Estimates, from a fitted model

For each compound: ML-estimated volume per atom [Å³/atom]; ML-estimated ΔH_f [eV/atom]
Sb2H5C2SeO6, 12.05 -0.88
RbZrF5, 15.92 -3.79
AlAgSb2RuS8, 21.4 -0.50
Ge2SeB, 19.47 -0.21
LaAg3, 22.1 -0.21
Rb9CeTe6, 45.6 -1.28
TiAgF4, 13.71 -2.85
EuMn2Bi2, 29.4 -0.41
PdSm3Sb5, 26.0 -1.03
K2Sb3, 38.1 -0.39
Dy3Ge4N4, 15.70 -0.96
La0.2Yb0.8In2Ni, 21.1 -0.49
CdSnS3F24, 14.19 -2.04
PtAsTe, 20.9 -0.41
Ca2BiPO6, 13.91 -2.72
Li0.18Na0.72NbNi0.05O3, 12.12 -2.69